# Estimates from a network trained on simulations

Nd1 O6 Sb1 Sr2 (space group P21/c, no. 14)
functional: ML-r2SCAN meta-GGA
electron polaron mass: 0.86 m_e

Ag4 O5 Sr1 Te1 (space group Cmmm, no. 65)
functional: ML-HSE06 hybrid DFT
refractive index: 2.30

Be10 Co1 Th2 (space group Pbam, no. 55)
functional: ML-r2SCAN meta-GGA
longitudinal sound speed: 6.05 km/s

B4 Fe2 Pd5 W4 (space group Amm2, no. 38)
functional: ML-r2SCAN meta-GGA
states at Fermi level: 0.438 per eV per atom

CoRuMgGe (space group F-43m)
functional: ML-r2SCAN meta-GGA
interband ε2 (3 eV): 9.4

amorphous Hf0.67Al0.33O1.06N0.52
functional: ML-r2SCAN+rVV10
remark: a learned potential made the glass
mean coordination of the cations: 5.49

Ba1 S4 Ta2 (space group Pbcm, no. 57)
functional: ML-r2SCAN+rVV10 and r2SCAN
hole polaron mass: 0.64 m_e

VUO4 (space group P-1)
functional: ML-r2SCAN+U
mean field temperature: 148 K